Estimates, from a fitted model

For each compound: ML-estimated band gap [electron volts]; ML-estimated volume per atom [Å³/atom]; ML-estimated Hill shear modulus [GPa]; ML-estimated static dielectric constant; ML-estimated enthalpy of formation from the elements [eV per atom]
KCu2ScS3: 1.71 19.26 30 14.7 -1.3
NaSb(AsO3)2: 3.63 15.21 19 9.9 -1.5
BaHo2Pd0.97Pt0.03O5: 2.44 13.78 68 21.2 -3.0
Rb2KFe0.8Ga0.2F6: 4.04 17.23 18 6.6 -2.9
Sc2Fe2O5: 2.55 11.48 57 16.5 -2.8
Ho0.01Lu0.99FeO3: 2.00 11.09 90 27.1 -2.8
BaTbBTe4: 1.31 32.0 15 14.0 -1.1
K2SeI6: 1.32 39.9 5.7 10.0 -0.69
BaEr2Sn3O10: 4.28 13.19 90 16.2 -2.8
Ca2MgMoO5.99N0.01: 2.71 11.52 78 19.9 -2.9
triclinic CaTi0.68Si0.32O3 (space group #2): 3.40 11.20 90 80 -3.4
Ba3PSe7B: 2.21 28.8 14 11.2 -1.3
Dy2Se0.3S2.7: 2.56 22.8 38 16.0 -2.3
Al0.1Cd0.9Sb0.05Te0.95: 1.48 33.0 15 11.2 -0.49
Rb3V0.2Tm1.8Cu4Br13: 2.39 30.3 7.4 6.9 -1.5
Rb6Si9GeO23: 6.76 14.61 40 6.1 -2.9
CsRb2SrPS5: 3.43 30.2 10 8.3 -1.4
RbGdHgSe3: 2.44 29.6 16 14.0 -1.4
AgPSe4Zn: 2.13 23.6 19 10.4 -0.36
K2Zn3C3O9F2: 5.93 12.27 30 8.3 -2.0
Cd0.03AgHg0.97AsS3: 1.93 22.0 14 17.8 -0.20
BaCoSe2O6: 3.42 15.34 22 9.3 -1.6
ZnCl1.9Br0.1: 6.01 25.9 8 5.7 -1.4
ordered Sr0.2Ca0.8Se: 3.78 26.8 34 10.1 -2.3
Fe0.4Co0.6O: 2.66 10.14 56 15.1 -1.4
Na3GdB3H15: 5.65 10.15 14 6.5 -0.38
Li0.1Zn0.9Ga1.3Ge0.7N3: 3.11 11.48 100 10.0 -0.55
orthorhombic SiHgAg2S4 (space group #33): 2.20 22.0 17 11.5 -0.43
In0.62Sb0.38Te: 0.67 32.5 16 59 -0.30
AlSb0.85P0.15: 1.60 27.4 33 12.0 -0.32
KTa0.2Nb2.8Te2O12: 3.53 14.90 36 44.1 -2.3
K2V3Ag3Cl2O9: 2.27 16.38 16 9.7 -1.8